compound  space group  functional  best-axis ρλ [×10⁻¹⁶ Ω m²]
MgY  R-3m  ML-r2SCAN  16
BaFeGa2Al  P4/mmm  ML-r2SCAN  37
Ti6Sn2N  P-62m  ML-r2SCAN  17
FrNb5Se8  C2/m  ML-r2SCAN  40